About these data: all values are estimated by a machine-learned model of the named method and are neither calculated nor measured. Some random noise has been added.

The table lists the estimated HSE06 complex binding energy (neutral defects, energy cost of separating the pair) for vanadium on Ge's site next to interstitial vanadium in zinc-blende SiGe (F-43m, an ordered alloy) as 2.0 eV.
According to estimated r²SCAN+rVV10, the relaxed work of separation (impurity left on the energetically preferred surface) for the Cr(110)-on-N-ended tungsten carbide-structured TaN(0001) interface carrying S at an areal density of 3.4 nm^-2 (remark: this method has passed no lab check, and failed one on pairs that react) equals 2.3 J m⁻².
For an Au interstitial adjacent to a Be-on-Al substitution in wurtzite aluminum nitride (P63mc, no. 186), the binding energy (positive if they attract) (between neutral defects) expected from estimated HSE06 is about 3.1 eV.
The estimated HSE06 value of the binding energy of the complex for neutral pair from neutral constituents (energy cost of separating the pair) for the (Mn_In + Ag_i) complex in zinc-blende indium(III) phosphide (F-43m) is 0.42 eV.
As for the Feᵢ–Fe_Si pair in 4H-SiC, the E_bind (neutral pair from neutral constituents, energy released on pairing) with estimated HSE06 comes out at 3.8 eV.
For reference, the estimated r2SCAN dopant segregation energy (best interface site relative to the semiconductor interior, negative if the interface is preferred) for Sc at an interstitial site at the buried interface of SnO2-covered Si(100) (remark: an idealized interface; a learned potential made the glass) is about -5.10 eV.
Estimated r2SCAN predicts the interfacial dopant segregation energy for the La5Si3/Ge(100) interface with a single C atom replacing Ge (remark: an idealized interface) to be -1.47 eV.
With exchange and correlation described by estimated r²SCAN+rVV10, the interfacial work of separation (both surfaces relaxed, impurity retained by the one that binds it more strongly) for Cr(110) on NiGe(011) with an amount of H equivalent to 2/3 ML between them (remark: this method has passed no lab check, and failed one on pairs that react) is 1.8 J m⁻².
Estimated HSE06 predicts the association energy for neutral pair from neutral constituents (energy cost of separating the pair) for vanadium on In's site next to interstitial Zr in zinc-blende InP (F-43m) to be 1.16 eV.
The predicted interface segregation energy (lowest-energy interface site minus semiconductor bulk site) for the Zn interstitial at the plane of contact between V3Ge and SiGe(110) (remark: an idealized interface), using estimated r2SCAN, is -1.57 eV.
